Predictions of a model fitted to DFT for known or invented materials (not simulated directly).

At the ML-r2SCAN+rVV10 with HSE06 band edges level, monolayer BiOI on NbSe2 (remark: this method failed a lab check) shows an electron Schottky barrier of 0.9 eV. At the ML-r2SCAN+rVV10 with HSE06 band edges level, the TiS2–single-layer ZrS3 interface (remark: this method failed a lab check) shows an electron Schottky barrier of 1.2 eV. According to ML-r2SCAN+rVV10 with HSE06 band edges, the HfN(100)–single-layer PtS2 interface (remark: this method failed a lab check) has an electron Schottky barrier of 1.0 eV. According to ML-r2SCAN+rVV10 with HSE06 band edges, the Mg(10-10)–single-layer GaS interface (remark: this method failed a lab check) has an electron Schottky barrier of 0.3 eV.